Predictions of a model fitted to DFT (not simulated directly).

orthorhombic ErCuS2 [Pnma] | ML-r2SCAN | phonon free energy at 298 K: -23 meV atom⁻¹
hexagonal HfScAg2Au2 [P-6m2] | ML-r2SCAN | reflectance dip wavelength: 465 nm
tetragonal CuGaSe2(101) covered by ilmenite-type CaSnO3(01-12) | ML-r²SCAN+rVV10 | interfacial dipole: -1.40 eV
Hf2TiC3 [P-3m1] | ML-r2SCAN | average elastic wave velocity vm: 4.74 km/s
orthorhombic Ag2CdBr4 [Cmmm] | ML-r²SCAN+rVV10 shifted to the HSE06 gap | long-wavelength birefringence: 0.0220
rhombohedral BaHgSe2 [R3m] | ML-r²SCAN+rVV10 shifted to the HSE06 gap | direct optical absorption onset E_onset at 1 μm⁻¹: 1.28 eV
monoclinic Mn2TaTe6 [C2/m] | ML-r²SCAN+rVV10 | spectral width of the hyperbolic regime: 0.000 eV
orthorhombic V10Ge7 [Pmna] | ML-r2SCAN | interband imaginary permittivity ε″ at 1.5 eV: 26.6
Ba7Ag6Se6S6 [C2] | ML-r2SCAN | c-axis hole effective mass: 1.51 m_e
monoclinic Rb2YUSe4 [P2/m] | ML-r²SCAN+rVV10 and r²SCAN | Fröhlich coupling constant α for holes: 2.65
tetragonal Nb2MoPd [P4/mmm] | ML-r2SCAN | minimum reflectance of the dip: 55.7 %
monoclinic MnC4ONH7I [C2/m] | ML-r²SCAN+rVV10 and r²SCAN | Fröhlich coupling constant α for holes: 5.0
orthorhombic Ba2LaInSe5 [Cmc2_1], (100) face | ML-r²SCAN+rVV10 | predicted band gap energy at the crystal face: 1.28 eV
tetragonal YCrGa [P4/nmm] | ML-r2SCAN | atomisation energy per atom: 3.86 eV per atom
cubic Ru2FeMg [Fm-3m] | ML-r2SCAN | interband imaginary permittivity ε″ at 1 eV: 49.4
orthorhombic Cs4In3AsS6O3 [Cmcm] | ML-HSE06 | predicted band-gap energy (incl. SOC): 3.15 eV